{"compound": "La2Ag3AsPdS8", "space_group": "P-421m", "method": "ML-r²SCAN", "electron effective mass [electron masses]": 0.92}